Estimates from a network trained on simulations (not calculations):

| crystal | symmetry | case | functional | remark | result |
|---|---|---|---|---|---|
| ordered Na0.6Li0.4InSe1.2S0.8 | #2 | - | ML-HSE06 | - | high-frequency dielectric constant 5.31 |
| ordered Mg0.8Zn0.2 | #87 | - | ML-r2SCAN | - | shear modulus G 19.6 GPa |
| ML BiOCl supported on AuIn2(111) | - | - | ML-r²SCAN+rVV10 | - | energy per unit area to separate the interface into unrelaxed slabs 0.27 J/m^2 |
| HfW2 contact on GaAs(110) | - | - | ML-r²SCAN with HSE06 band edges | this method failed a lab check | n-SBH 0.44 eV |
| amorphous arsenic-tellurium-selenium (47 at.% As, 37 at.% Te and 16 at.% Se) | - | - | ML-r²SCAN+rVV10 | a learned potential made the glass | energy of formation ΔEf 0.09 eV per atom |
| InGaZnO4(11-20) covered by SrMg2N2(0001) | - | - | ML-r²SCAN+rVV10 with HSE06 band edges | - | barrier height for holes going from SrMg2N2 to InGaZnO4 1.81 eV |
| Ac2Sn2O7 | Fd-3m | (100) surface, from the bulk band edges | ML-HSE06 | - | valence band maximum below the vacuum level 5.36 eV |
| Sc2Fe3As12Rh13 | #187 | - | ML-r2SCAN | - | room-temperature resistivity 113 uOhm cm |
| amorphous nickel-tantalum-hafnium (45 at.% Ni, 37 at.% Ta and 18 at.% Hf) | - | - | ML-r2SCAN | a learned potential made the glass | energy of formation ΔEf -0.14 eV per atom |
| CdAl4As4Se(01-12) slab | #160 | - | ML-RPBE | - | Ead of N using RPBE 1.14 eV |
| TiB2(10-12)/Y3Al5O12(110) interface | - | - | ML-r²SCAN+rVV10 with HSE06 band edges | this method failed a lab check | n-SBH 1.66 eV |
| Ac8La12Pd5O40 | P-1 | (-112) surface | ML-r²SCAN+U+rVV10 | - | surface energy γ 1.19 J/m^2 |
| FeAl(AsO4)2(30-2) slab | #12 | from the bulk band edges | ML-HSE06 | - | valence band maximum below the vacuum level 9.43 eV |
| Sr2CaCu9 | #166 | - | ML-r2SCAN | - | formation energy per atom -0.02 eV per atom |
| amorphous (Ti0.57Zr0.43)O2 | - | - | ML-r2SCAN | a learned potential made the glass | low-frequency dielectric constant 27.5 |
| CuZn2AlS4 | #82 | substitutional chlorine impurity at the sulfur site (Cl_S) | ML-r²SCAN with HSE06 band edges | further charges may be stable | charge-state transition level (+/0) referenced to the VBM 2.76 eV |
| Co5NiPt3Rh | Pm | - | ML-r2SCAN | - | ωp 5.16 eV |
| Sc2Cu2P3 | #12 | - | ML-r2SCAN | - | ωp 1.08 eV |
| CaCd | #221 | - | ML-r2SCAN | - | shear modulus G 19.9 GPa |
| ThWS4(PoS3) | P21/c | at 300 K | ML-r2SCAN | - | isotopically pure lattice thermal conductivity 1.01 W m-1 K-1 |
| interface of BaTi0.5Hf0.5O3 with SrZrO3, (001) orientation, at the in-plane lattice constant of SrSnO3 | - | - | an ML model of a dielectric-dependent hybrid with spin–orbit coupling | this method failed a lab check | barrier height for holes going from BaHf0.5Ti0.5O3 to SrZrO3 0.43 eV |
| LiAg7Ta8O24 | Pm | - | ML-r2SCAN | - | bulk modulus B 169 GPa |
| interface of In0.1875Ga0.8125As0.25Sb0.75 with In0.5Al0.5As0.5Sb0.5, (001) orientation, at the in-plane lattice constant of AlSb | - | - | ML-HSE06 with spin–orbit coupling | this method failed a lab check | barrier height for holes going from In0.1875Ga0.8125As0.25Sb0.75 to In0.5Al0.5As0.5Sb0.5 0.43 eV |
| La2Cu5As3 | #72 | - | ML-r2SCAN | - | estimated Eg 0.00 eV |